Machine-learning estimates, not calculations

At the estimated HSE06 level, Sr on Hf's site next to interstitial Na in monoclinic HfO2 in P21/c (remark: shallow levels aren't counted) shows an E(+/-) - E_VBM of 1.05 eV.
At the estimated HSE06 level, C on Ga's site next to Na on Ga's site in wurtzite GaN in P63mc (remark: shallow levels aren't counted) shows an acceptor ionization energy (0/-) of 1.27 eV.
According to surrogate HSE06, a fluorine–niobium defect pair (Fᵢ–Nb(Mo)) in molybdenite (MoS₂) in P6₃/mmc, hexagonal (remark: shallow levels aren't counted) has an E(-/2-) - E_VBM of 0.35 eV.
At the ML-estimated HSE06 level, Mg on Al's site next to Sb on Al's site in wurtzite AlN in P63mc (remark: shallow levels aren't counted) shows an E(+/-) - E_VBM of 4.07 eV.
At the ML-HSE06 level, a selenium–gallium defect pair (Se(O)–Ga(Hf)) in ordered Hf₀.₅Zr₀.₅O₂ in Pc, monoclinic (atomically ordered alloy) (remark: shallow levels aren't counted) shows an E(7+/5+) - E_VBM of 0.66 eV.
At the surrogate HSE06 level, a nitrogen–oxygen defect pair (Nᵢ–O(As)) in B3 AlAs (remark: shallow levels aren't counted) shows an E(0/2-) - E_VBM of 1.97 eV.
At the ML-estimated HSE06 level, a nitrogen–selenium defect pair (Nᵢ–Se(O)) in argutite (GeO₂) (remark: shallow levels aren't counted) shows an E(2+/+) - E_VBM of 1.17 eV.
According to ML-HSE06, a hydrogen–indium defect pair (Hᵢ–In(Cu)) in cuprite Cu₂O (remark: shallow levels aren't counted) has an E(+/0) - E_VBM of 0.91 eV.
At the ML-predicted HSE06 level, C on Zr's site next to interstitial H in monoclinic ZrO2 in P21/c (remark: shallow levels aren't counted) shows an E(3+/2+) - E_VBM of 0.35 eV.
According to ML-HSE06, a phosphorus–hafnium defect pair (P(O)–Hf(Sc)) in cubic O₃Sc₂ (remark: shallow levels aren't counted) has an E(4+/2+) - E_VBM of 2.07 eV.
According to ML-estimated HSE06, an yttrium–oxygen defect pair (Y(Si)–O(N)) in β-N₄Si₃ (remark: shallow levels aren't counted) has an E(2-/4-) - E_VBM of 5.67 eV.
At the ML-HSE06 level, a silicon–gallium defect pair (Si(In)–Ga(P)) in zinc-blende InP in F4̄3m, cubic (remark: shallow levels aren't counted) shows an acceptor ionization energy (0/-) of 0.85 eV.
According to ML-predicted HSE06, a defect pair of the vanadium interstitial and the chlorine interstitial in Ge-I (remark: shallow levels aren't counted) has an E(2+/+) - E_VBM of 0.29 eV.
According to estimated HSE06, a potassium–palladium defect pair (Kᵢ–Pd(Si)) in c-Si (remark: shallow levels aren't counted) has an acceptor ionization energy (0/-) of 0.99 eV.
According to estimated HSE06, an antimony–sulfur defect pair (Sb(Si)–S(C)) in 4H-CSi in P6₃mc, hexagonal (remark: shallow levels aren't counted) has an E(3+/2+) - E_VBM of 1.51 eV.
According to ML-estimated HSE06, Hf on Be's site next to Nb on Be's site in wurtzite BeO in P63mc (remark: shallow levels aren't counted) has an E(-/2-) - E_VBM of 8.66 eV.